Surrogate-model predictions

* P42/mnm MnO2(100) on Pm-3m RbCaF3(100): ML-r²SCAN+rVV10 work of separation per unit area 0.81 J/m2
* lead telluride (110)/CdZnTe₂ (100) [zincblende (110)]: ML-r²SCAN+rVV10 work of separation per unit area 0.67 J/m2
* Pt3Sn(111) on Ti-ended Ti2AlN(0001) (211 MAX structure): ML-r²SCAN+rVV10 (remark: this method has passed no lab check, and failed one on pairs that react) interface separation energy 5.1 J/m2
* osmium (0001)/indium tantalate (010): ML-r²SCAN+rVV10 (remark: this method failed a lab check: work of separation) work of separation per unit area 1.8 J/m2
* YPt₃ (100)/lithium (110): ML-r²SCAN+rVV10 work of separation per unit area 3.71 J/m2
* lithium zinc phosphide (110)/thallium indium disulfide (10-12): ML-r²SCAN+rVV10 work of separation per unit area 0.78 J/m2
* Fd-3m MgCu2(111) on R-3m B13C2(0001): ML-r²SCAN+rVV10 work of separation per unit area 3.32 J/m2
* P6/mmm ScB2(11-20) on Pnma PtSi(011): ML-r²SCAN+rVV10 work of separation per unit area 4.17 J/m2
* ruthenium (0001)/tin (110): ML-r²SCAN+rVV10 work of separation per unit area 3.08 J/m2
* RbHgF₃ (110)/strontium hafnate (001): ML-r²SCAN+rVV10 work of separation per unit area 1.86 J/m2
* beryllium sulfide (111)B/tin diselenide (0001): ML-r²SCAN+rVV10 work of separation per unit area 0.44 J/m2
* Fm-3m Al(100) on Fm-3m Li2Te(110): ML-r²SCAN+rVV10 (remark: this method failed a lab check: work of separation) work of separation per unit area 0.43 J/m2
* yttrium borate (100)/strontium selenide (100): ML-r²SCAN+rVV10 work of separation per unit area 0.9 J/m2
* ScNi₂ (100)/lanthanum antimonide (100): ML-r²SCAN+rVV10 work of separation per unit area 2.33 J/m2
* NbIr₃ (100)/Nb₂Se (001): ML-r²SCAN+rVV10 work of separation per unit area 2.78 J/m2
* film of palladium (001) on pseudobrookite-type tantalum(V) nitride (110): ML-r²SCAN+rVV10 (remark: this method failed its lab check) interface separation energy 2.16 J/m2
* Pt(001) on TiSi-ended Ti5Si3(0001) (Mn5Si3 structure): ML-r²SCAN+rVV10 (remark: this method has passed no lab check, and failed one on pairs that react) interface separation energy 5 J/m2
* Immm Ti3B4(001) on Fm-3m Pt(110): ML-r²SCAN+rVV10 work of separation per unit area 5.72 J/m2
* Fm-3m Al(110) on P-6m2 ZrTe(10-10): ML-r²SCAN+rVV10 work of separation per unit area 0.73 J/m2
* Cd(0001) on La2SiO5(100) (X1 oxyorthosilicate structure): ML-r²SCAN+rVV10 (remark: this method failed a lab check: a work of adhesion's change between two substrates) interface separation energy 0.69 J/m2
* PtTe (0001)/BaAg₅ (0001): ML-r²SCAN+rVV10 work of separation per unit area 1.13 J/m2
* palladium (111)/cubic hafnium oxide (111): ML-r²SCAN+rVV10 (remark: this method failed a lab check: work of separation) work of separation per unit area 1.23 J/m2
* film of ruthenium aluminide (110) on ilmenite-type magnesium titanate (0001): ML-r²SCAN+rVV10 (remark: this method failed a lab check: a work of adhesion's change between two substrates) interface separation energy 0.94 J/m2
* I4/mcm CuAl2(110) on P63/mmc GaS(0001): ML-r²SCAN+rVV10 (remark: this method failed a lab check: work of separation) work of separation per unit area 0.39 J/m2
* P4/nmm HfSiS(001) on Pm-3m Ni3Si(110): ML-r²SCAN+rVV10 work of separation per unit area 2.26 J/m2
* indium (001)/trinickel silicide (110): ML-r²SCAN+rVV10 work of separation per unit area 3.18 J/m2
* yttrium scandate (110)/platinum tetrafluoride (100): ML-r²SCAN+rVV10 work of separation per unit area 2.74 J/m2
* lead(II) oxide (100)/aluminum phosphate (10-10): ML-r²SCAN+rVV10 work of separation per unit area 0.4 J/m2
* zinc (10-10)/molybdenum digermanide (001): ML-r²SCAN+rVV10 work of separation per unit area 2.72 J/m2
* Im-3m Fe(110) on I-42m NiSi3P4(102): ML-r²SCAN+rVV10 (remark: this method failed a lab check: work of separation) work of separation per unit area 3.54 J/m2
* NdCd (111)/sodium chloride (100): ML-r²SCAN+rVV10 (remark: this method failed a lab check: work of separation) work of separation per unit area 0.43 J/m2
* La(001) on HfO2(001) (baddeleyite structure): ML-r²SCAN+rVV10 (remark: this method failed a lab check: a work of adhesion's change between two substrates) interface separation energy 2.16 J/m2